a-SiO2/a-HfO2 (oxide layer: 50% Mg + 50% V, 3.6×10¹⁴ cations/cm²) | ML-r²SCAN (remark: a learned potential made the glass; this method failed a lab check; the HfO2 is largely crystalline) | threshold shift: -0.202 V
(Al,Gd)Ox-inserted amorphous SiO2/HfO2 (inserted cations: 50% Al, 50% Gd) | ML-r²SCAN (remark: a learned potential made the glass; this method failed a lab check; the HfO2 is largely crystalline) | threshold shift: -0.207 V
triclinic MgCa2TeO6 [No. 2] | ML-r²SCAN | electron effective mass: 0.54 electron masses
K5Pa2S4Cl9 [P-1] | ML-r2SCAN+rVV10 | hole mass: 10.0 m_e
tetragonal FTaRu2(001) slab [No. 123] | ML-r²SCAN | work function: 4.08 eV
a-Se0.47Si0.28Ge0.25 | ML-r2SCAN+D3 (remark: a learned potential made the glass) | formation energy: -0.15 eV/atom
trigonal Ti6CoGa2(11-20) slab [No. 147] | ML-RPBE | adsorption energy of OH by RPBE: -2.26 eV
orthorhombic RbCuAmO3 [No. 63] | ML-r²SCAN | plasma frequency: 1.02 eV
cubic MgBe3Te4 [No. 215], beryllium on the tellurium site | ML-r2SCAN+rVV10 with HSE06 band edges (remark: further charges may be stable) | transition level above valence band (0/-1): 1.72 eV
dicopper antimonide/3C-SiC(001) interface | ML-r²SCAN | interface energy: 1.57 J/m²
amorphous Si83Sc17 oxide | ML-r²SCAN (remark: a learned potential made the glass) | formation energy: -3.02 eV/atom
orthorhombic La2RuCu2 [No. 63] | ML-r²SCAN | formation energy: -0.17 eV per atom